crystal	space group	theory	estimated band gap [eV]
Li3SbS4	Pmn21	ML-r2SCAN+rVV10	2.61
Ba2Ca2Y7In5Au6	C2/m	ML-r2SCAN meta-GGA	0.00
HfTa2NF	P6_3/mmc	ML-r2SCAN meta-GGA	0.00
Y2Mg3Zr6Ti9	P-6m2	ML-r2SCAN meta-GGA	0.00